Neural-network predictions for materials that may not exist.

ML-HSEsol run on Y6WO12 (R-3) finished: estimated bandgap = 4.6 eV
ML-DD-RSH-CAM with spin-orbit coupling run on CaTiO3 (Fmmm) finished: estimated bandgap = 4.9 eV
an ML model of an optimally tuned hybrid with spin-orbit coupling run on monoclinic ReWSrKO8 (P2/c) finished: estimated bandgap = 6.0 eV
ML-HSE06 run on CsU2O4F5 (Cmcm) finished: estimated bandgap = 4.7 eV
ML-GW (G0W0 from r2SCAN) run on orthorhombic AgPO (Pnma) finished: estimated bandgap = 1.3 eV
ML-HSE06 run on monoclinic Li3BPO8 (C2) finished: estimated bandgap = 4.2 eV
ML-HSE06 run on triclinic SrTaF7 (P-1) finished: estimated bandgap = 7.7 eV
ML-HSE06 run on trigonal Gd4La4K7CsO16 (P-3m1) finished: estimated bandgap = 4.5 eV
ML-HSE06+D3 run on AlSiP (R3m) finished: estimated bandgap = 1.7 eV
ML-HSE06 run on monoclinic Ca3Na2Cl8 (C2/m) finished: estimated bandgap = 6.9 eV
ML-HSE06 run on Fr3Cs3Zn2Cu2F14 (I4/mmm) finished: estimated bandgap = 3.9 eV
ML-HSE06 run on triclinic Ga15H26Br2N2In (P1) finished: estimated bandgap = 3.4 eV
ML-HSE06 run on monoclinic FeAl2CaO5 (Pc) finished: estimated bandgap = 2.8 eV
ML-HSE06 run on hexagonal Ti2HfS3 (P-6m2) finished: estimated bandgap = 0.0 eV
ML-G0W0 with spin-orbit coupling run on orthorhombic SnSi3Se4 (Pmn21) finished: estimated bandgap = 1.5 eV
ML-HSE06 run on Rb2LiBr3 (Cmcm) finished: estimated bandgap = 5.5 eV